Estimated by a model fitted to DFT

HfZrO4 (space group Pc), Be on Zr's site next to Mg on Hf's site, an ordered alloy / estimated HSE / E$_{bind}$ for neutral defects (isolated defects minus complex) 1.89 eV
monoclinic hafnium oxide (space group P2$_1$/c), Mg$_{\mathrm{Hf}}$-Na$_{\mathrm{i}}$ associate / estimated HSE (remark: shallow levels aren't counted) / (1+/1−) level relative to the valence band maximum 0.99 eV
3C-silicon carbide, carbon-vacancy-assisted migration of carbon-site nitrogen, -1 charge state / ML-HSE / migration barrier 3.78 eV
magnesium oxide (MgO), Br$_{\mathrm{O}}$-Sc$_{\mathrm{Mg}}$ associate / ML-HSE / E$_{bind}$ for Br$_{\mathrm{O}}^{•}$ + Sc$_{\mathrm{Mg}}^{×}$ -> (Br$_{\mathrm{O}}$-Sc$_{\mathrm{Mg}}$)$^{•}$ (isolated defects minus complex) 0.28 eV